Estimated by a model fitted to DFT

Q: What does surrogate r2SCAN+rVV10 give for a film of rhombohedral Y<sub>2</sub>C(0001) on orthorhombic SrV<sub>2</sub>O<sub>6</sub>(100) (remark: this method failed a lab check: work of separation)?
A: The work of separation is 2.24 J/m².

Task: estimate the surrogate r2SCAN+rVV10 result for a film of marcasite-type CuSe<sub>2</sub>(101) on hexagonal Ti(0001).
Answer: work of separation 4.16 J/m²

Q: What does surrogate r2SCAN+rVV10 give for a film of orthorhombic Ni<sub>3</sub>B(001) on fcc Rh(111)?
A: The work of separation is 5.12 J/m².

Task: estimate the surrogate r2SCAN+rVV10 result for I4/mmm Pt2Si(101) on P4/mmm TiAlN2(001) [rock salt (100)].
Answer: work of separation 2.56 J/m²

Q: What does surrogate r2SCAN+rVV10 give for a film of orthorhombic Cu<sub>3</sub>Ge(100) on cementite-type Cr<sub>3</sub>C(010)?
A: The work of separation is 4.43 J/m².

Q: What does surrogate r2SCAN+rVV10 give for V(110) on a VB(101) substrate (remark: this method has passed no lab check, and failed one on pairs that react)?
A: The work of separation is 5.33 J/m².

Q: What does surrogate r2SCAN+rVV10 give for a film of bcc V(111) on TiSi<sub>2</sub>(010) (Cmcm)?
A: The work of separation is 5.06 J/m².

Q: What does surrogate r2SCAN+rVV10 give for a film of trigonal HfSe<sub>2</sub>(0001) on hexagonal Al<sub>5</sub>C<sub>3</sub>N(0001)?
A: The work of separation is 0.37 J/m².

Task: estimate the surrogate r2SCAN+rVV10 result for R-3m Y2C(0001) on 6H SiC(0001)A (remark: this method failed a lab check: work of separation).
Answer: work of separation 3.56 J/m²

Task: estimate the surrogate r2SCAN+rVV10 result for a film of delafossite PtCoO<sub>2</sub>(01-12) on orthorhombic SrSn(010).
Answer: work of separation 1.48 J/m²

Q: What does surrogate r2SCAN+rVV10 give for Cu(111) on a TiSi(210) substrate (remark: this method has passed no lab check, and failed one on pairs that react)?
A: The work of separation is 2.88 J/m².

Task: estimate the surrogate r2SCAN+rVV10 result for a film of rhombohedral Al<sub>2</sub>O<sub>3</sub>(01-12) on cubic ZrO<sub>2</sub>(110).
Answer: work of separation 1.96 J/m²

Q: What does surrogate r2SCAN+rVV10 give for a film of orthorhombic ZrGe<sub>2</sub>(021) on tetragonal TiAlN<sub>2</sub>(001) [rock salt (100)]?
A: The work of separation is 1.74 J/m².

Task: estimate the surrogate r2SCAN+rVV10 result for a film of oP<sub>10</sub>-CrB<sub>4</sub>(001) on orthorhombic FeSe<sub>2</sub>(010) (remark: this method failed a lab check: work of separation).
Answer: work of separation 2.12 J/m²

Q: What does surrogate r2SCAN+rVV10 give for Pm-3m PrMg(110) on R-3m NaTmS2(10-14) (remark: this method failed a lab check: work of separation)?
A: The work of separation is 1.32 J/m².

Task: estimate the surrogate r2SCAN+rVV10 result for a film of rhombohedral SrSn<sub>2</sub>As<sub>2</sub>(0001) on cubic Ni<sub>3</sub>Ge(111).
Answer: work of separation 1.49 J/m²

Q: What does surrogate r2SCAN+rVV10 give for Tl(0001) on V-ended V3Si(111) (A15 structure) (remark: this method has passed no lab check, and failed one on pairs that react)?
A: The work of separation is 2.2 J/m².

Q: What does surrogate r2SCAN+rVV10 give for a film of CsCl-type YbIn(110) on fluorite-type NiSi<sub>2</sub>(110)?
A: The work of separation is 2.38 J/m².

Task: estimate the surrogate r2SCAN+rVV10 result for a film of Mn5Si3-type Y<sub>5</sub>Si<sub>3</sub>(10-10) on rhombohedral PdCoO<sub>2</sub>(01-12).
Answer: work of separation 3.33 J/m²

Task: estimate the surrogate r2SCAN+rVV10 result for a film of tetragonal ZrH<sub>2</sub>(101) on monoclinic Ba<sub>2</sub>Bi<sub>2</sub>O<sub>5</sub>(100) (remark: this method failed a lab check: work of separation).
Answer: work of separation 1.04 J/m²

Q: What does surrogate r2SCAN+rVV10 give for a film of cubic Pd<sub>3</sub>Sn(100) on orthorhombic PbBr<sub>2</sub>(001) (remark: this method failed a lab check: work of separation)?
A: The work of separation is 1.08 J/m².

Task: estimate the surrogate r2SCAN+rVV10 result for a film of perovskite Ti<sub>3</sub>AlC(100) on tetragonal LaOCl(001) (remark: this method failed a lab check: work of separation).
Answer: work of separation 1.03 J/m²

Q: What does surrogate r2SCAN+rVV10 give for a film of cubic LaMg<sub>2</sub>(100) on cubic NbC(100)?
A: The work of separation is 2.08 J/m².

Q: What does surrogate r2SCAN+rVV10 give for a film of bcc V(110) on orthorhombic HfSi(001)?
A: The work of separation is 3.66 J/m².

Q: What does surrogate r2SCAN+rVV10 give for CoAl(110) on a TiC(110) substrate (remark: this method has passed no lab check, and failed one on pairs that react)?
A: The work of separation is 4.15 J/m².

Q: What does surrogate r2SCAN+rVV10 give for a film of fcc Cu(110) on CsCl-type SmRh(110)?
A: The work of separation is 3.08 J/m².

Q: What does surrogate r2SCAN+rVV10 give for a film of delafossite CuCrO<sub>2</sub>(1-102) on cubic TiCoSb(110)?
A: The work of separation is 1.44 J/m².

Task: estimate the surrogate r2SCAN+rVV10 result for a film of α-Pt<sub>2</sub>Si(101) on tetragonal Dy<sub>2</sub>O<sub>2</sub>Te(102) (remark: this method failed a lab check: work of separation).
Answer: work of separation 1.23 J/m²

Task: estimate the surrogate r2SCAN+rVV10 result for a film of tetragonal Co<sub>2</sub>B(211) on tetragonal BiOF(001) (remark: this method failed a lab check: work of separation).
Answer: work of separation 0.88 J/m²

Task: estimate the surrogate r2SCAN+rVV10 result for a film of hexagonal Mg(10-11) on cubic ZnSe(110) (remark: this method failed a lab check: work of separation).
Answer: work of separation 0.92 J/m²

Q: What does surrogate r2SCAN+rVV10 give for a film of hexagonal TiB<sub>2</sub>(0001) on orthorhombic InGaN<sub>2</sub>(100) [wurtzite (11-20)] (remark: this method failed a lab check: work of separation)?
A: The work of separation is 4.59 J/m².

Task: estimate the surrogate r2SCAN+rVV10 result for Fm-3m Ag(111) on Fm-3m TbAs(100).
Answer: work of separation 1.32 J/m²